Estimates, from a fitted model

# ML-estimated average atomic volume [Å^3]
Ga3ReO8: 10.53
Sm3In2Os2: 23.4
In2Cu3V4O16: 12.87
RhSeCl7: 26.0
P21/c NbAs2Cl8F7: 22.6
NaSrVO4: 14.28
KAg5P2ZnSe9: 24.6
KSi4O6N5Li2: 12.64
Se3Br2O14: 15.20
In8C3N4: 15.77
C2/c Pr2B6Pt3: 13.17
P21/c KZnB4O6F3: 11.66
Rb2Co12W2O23F6: 12.53
TaInSe2: 23.1
C3HgN3O3Rb: 16.66
KGaH5Sn6N3: 19.13